Formula & Symmetry & Case & Method & Ionization energy [eV] \\
\hline
MnVHg3S2F9 & R-3m & (11-26) surface, from the bulk band edges & ML-r²SCAN+U & 6.0 \\
RbCaBr3 & Pnma & (001) surface, from the bulk band edges & ML-r²SCAN+rVV10 & 7.3 \\
(0 1 0) Sc2MgSe4 surface & P2_1/c, monoclinic & from the bulk band edges & ML-r²SCAN+rVV10 & 5.9 \\
Sr4As2O & I4/mmm & (001) surface, from the bulk band edges & ML-r²SCAN & 3.5 \\
(1 1 0) SnCa2TeO6 surface & Fm-3m, cubic & from the bulk band edges & ML-HSE06 & 5.2 \\
CdGa2GeAs4 & I-42m & (110) surface, from the bulk band edges & ML-r²SCAN+rVV10 & 5.0 \\
Li2Ge2O5 & Imm2 & (010) surface, from the bulk band edges & ML-r²SCAN & 6.3 \\
(1 0 1) CrAgH4 surface & P2_1/c, monoclinic & from the bulk band edges & ML-r²SCAN+U & 5.4 \\
NaTaN2 & Fd-3m & (210) surface, from the bulk band edges & ML-HSE06 & 4.0 \\
(1 1 0) BiTa2LaO8 surface & C2/c, monoclinic & from the bulk band edges & ML-HSE06 & 6.5 \\
Na8Cu7AgS40 & Ima2 & (101) surface, from the bulk band edges & ML-HSE06 & 5.5 \\
(1 0 0) MgCsPO4 surface & P-1, triclinic & from the bulk band edges & ML-r²SCAN & 6.3 \\
(1 0 0) ZnF2 surface & P4_2/mnm, tetragonal & from the bulk band edges & ML-r²SCAN & 9.2 \\
CsRbRe2O8 & R-3m & (11-23) surface, from the bulk band edges & ML-HSE06 & 8.7 \\
YCuTeSe & P4/nmm & (101) surface, from the bulk band edges & ML-r²SCAN & 4.9 \\
(0 1 -1) CoSb2F12 surface & P-1, triclinic & from the bulk band edges & ML-HSE06 & 10.4 \\